Surrogate-model predictions

P63/mmc Ti3Al(0001) on Pm-3m TmAu(111)
functional: ML-r2SCAN+rVV10
work of separation: 2.9 J/m²

orthorhombic Pd2B(101)/anosovite-type Ta3N5(001)
functional: ML-r2SCAN+rVV10
remark: this method failed a lab check: work of separation
work of separation: 2.1 J/m²